Estimated by a model fitted to DFT

estimated r²SCAN+rVV10 predicts that hexagonal Ru(10-10) deposited on trigonal CaMg2As2(10-11) (remark: this method failed a lab check: work of separation) has a work per unit area to separate the interface into two free surfaces of 2 J m-2.
estimated r²SCAN+rVV10 gives Fd-3m Bi2Ir2O7(111) on P-3m1 SrMg2As2(0001) (remark: this method failed a lab check: work of separation) a work per unit area to separate the interface into two free surfaces of 1.8 J m-2.
estimated r²SCAN+rVV10 gives hexagonal AlB2(10-11) deposited on hexagonal NbAu2(10-11) a work per unit area to separate the interface into two free surfaces of 2.8 J m-2.
estimated r²SCAN+rVV10 gives Cu3Au-type VIr3(111) deposited on tetragonal FePt(001) a work per unit area to separate the interface into two free surfaces of 5.2 J m-2.
estimated r²SCAN+rVV10 predicts that pyrite CuS2(110) deposited on orthorhombic CaZrO3(100) (remark: this method failed a lab check: work of separation) has a work per unit area to separate the interface into two free surfaces of 1.1 J m-2.
estimated r²SCAN+rVV10 gives the ZnTiO3(10−14)–Al(111) interface (remark: this method failed a lab check: a work of adhesion's change between two substrates) a reversible work per unit area to separate the interface into two free surfaces of 1.3 J m-2.
estimated r²SCAN+rVV10 gives Fd-3m SrPd2(111) on Pnna BiTaO4(010) (remark: this method failed a lab check: work of separation) a work per unit area to separate the interface into two free surfaces of 2.6 J m-2.
estimated r²SCAN+rVV10 gives body-centered cubic V(100) deposited on orthorhombic ScGe(001) a work per unit area to separate the interface into two free surfaces of 3 J m-2.
estimated r²SCAN+rVV10 predicts that B32 LiGa(111) deposited on orthorhombic HfSi2(010) has a work per unit area to separate the interface into two free surfaces of 1.9 J m-2.
estimated r²SCAN+rVV10 gives Im-3m V(111) on P-3m1 HfS2(0001) (remark: this method failed a lab check: work of separation) a work per unit area to separate the interface into two free surfaces of 2.2 J m-2.
estimated r²SCAN+rVV10 predicts that β-Co(100) deposited on orthorhombic Ba2ZnSb2(010) (remark: this method failed a lab check: work of separation) has a work per unit area to separate the interface into two free surfaces of 1.5 J m-2.
estimated r²SCAN+rVV10 predicts that the ReO3(110)–CoAl(110) interface (remark: this method has passed no lab check, and failed one on pairs that react) has a reversible work per unit area to separate the interface into two free surfaces of 1.3 J m-2.
estimated r²SCAN+rVV10 gives orthorhombic WTe2(001) deposited on tetragonal Pr2O2Te(101) (remark: this method failed a lab check: work of separation) a work per unit area to separate the interface into two free surfaces of 0.4 J m-2.
estimated r²SCAN+rVV10 gives hexagonal HfB2(0001) deposited on orthorhombic Zn2SnO4(101) [spinel (111)] (remark: this method failed a lab check: work of separation) a work per unit area to separate the interface into two free surfaces of 3.2 J m-2.
estimated r²SCAN+rVV10 gives hexagonal TiB2(10-12) deposited on rhombohedral B6As(0001) (remark: this method failed a lab check: work of separation) a work per unit area to separate the interface into two free surfaces of 3.3 J m-2.
estimated r²SCAN+rVV10 predicts that α-BaCu2Se2(001) deposited on rhombohedral RbDyO2(10-14) has a work per unit area to separate the interface into two free surfaces of 0.9 J m-2.